Formula  Symmetry  Case  Theory  Swap energy ΔE_swap for two nearby atoms [eV]
BiAs3O6  Amm2, orthorhombic  interchange of one As atom and one Bi atom, charge: 0  ML-DFT-r2SCAN  1.25